According to ML-r2SCAN+rVV10 and r2SCAN, Ag2MgGeTe4 (#121) has a size of hydrostatic d of 0.00 pC/N.
According to ML-r2SCAN+rVV10, K(110) on PbO(001) (remark: this method failed a lab check) has a work of adhesion (at most twice the metal's surface energy) of 0.189 J/m².
At the ML-r2SCAN level, Ir2VGe (#123) shows a volume of 13.9 Å³ per atom.
At the ML-r2SCAN level, SrMn2N2 (P-3m1) shows a reflectance (633 nm) of 34.5 %.
At the ML-r2SCAN level, Ca2LaInO6 (#166) shows a hydrostatic bulk modulus of 111 GPa.
At the ML-r2SCAN level, Y6Zn5Ga6SiGe2 (#5) shows a lowest plasma frequency of 2.25 eV.
According to ML-r2SCAN+rVV10 shifted to the HSE06 gap, SiOS (#14) has an estimated onset above band gap of 0.354 eV.
According to ML-r2SCAN, Pd2Te (#15) has a highest plasma frequency of 5.46 eV.
According to ML-r2SCAN+rVV10, C6H16Cl4MnN2 (#11) has an estimated least direct gap of 3.72 eV.
At the ML-r2SCAN level, chkalovite (Na2BeSi2O6) shows an elastic constant (C44) of 45.5 GPa.
According to ML-r2SCAN+rVV10, BiSb3S6 (R3m) (at 300 K) has a lattice thermal conductivity (c) of 0.49 W/(m K).
At the ML-r2SCAN+U level, CeCoLu3O7 (Cmme) shows a vibrational free energy (200 K) of 41.1 meV/atom.
At the ML-r2SCAN+rVV10 level, UBi4Te7 (#164) shows a least unscreened plasma energy over polarisations of 0.40 eV.
According to ML-r2SCAN+rVV10 with HSE06 band edges, monoclinic BiVO4(010) deposited on hexagonal CdS(11-20) has a conduction offset (film less substrate) of -0.05 eV.
At the ML-r2SCAN+rVV10 level, amorphous W56Bi44 oxynitride with 18% N (remark: a learned potential made the glass) shows a mean bond length of 2.112 Å.
At the ML-r2SCAN level, Y9Hf3Zn2Au2 (#166) shows a volume of 25.9 Å³ per atom.
According to ML-r2SCAN, Zn2Mg3Al (#69) has an interband ε2 (5 eV) of 1.16.
At the ML-r2SCAN+rVV10 shifted to the HSE06 gap level, Cs4AgPdSb2 (C2/m) shows a refractive index at 589 nm of 3.39.
According to ML-r2SCAN, RhZr2Pd9 (P4/mmm) has an elastic constant (C44) of 97.2 GPa.
According to ML-DD-r2SCANH with spin-orbit coupling, CuGa2PSe2 (#119) has an excess of the least direct gap over the band gap by DD-r2SCANH of 0.004 eV.
At the ML-r2SCAN level, Mg2AlGa6Ni3Ir12 (#129) shows a spin polarisation of current of 42 %.
At the ML-r2SCAN level, NbCuInMn (#47) shows an interband ε2 (0.75 eV) of 33.2.
At the ML-r2SCAN+rVV10 level, CdFeTe4 (#12) shows a spin polarisation at Fermi level of 3 %.
At the ML-r2SCAN level, Ca3La3Cd4 (#38) shows a width of hyperbolic range of 0.000 eV.